compound	symmetry	method	result
CsSe4	P21/c	ML-DFT (r2SCAN)	largest phonon band gap 62 1/cm
Cs3Pb4Pd	Pmmn	ML-DFT (r2SCAN)	vm 1.134 km s⁻¹
CdCl2H13NOs9S2	P-1	ML-r²SCAN+rVV10	net spin moment 0.000 μ_B/atom
CaAg4Cl6	P1	ML-r²SCAN shifted to the HSE06 gap	η_max of an ideal 0.5 μm thick solar cell (direct transitions only) 0.5 %
ordered NiGa0.25Al0.75	Im-3m	ML-DFT (r2SCAN)	vm 3.82 km s⁻¹
Hf5N6Nb	C2/m	ML-DFT (r2SCAN)	ε1 at 633 nm -19.7
Co2GaY5	I4/mcm	ML-DFT (r2SCAN)	atomic volume 24.0 Å³ per atom
B2CuO7V3	P-1	ML-r²SCAN+U	largest phonon band gap 212 1/cm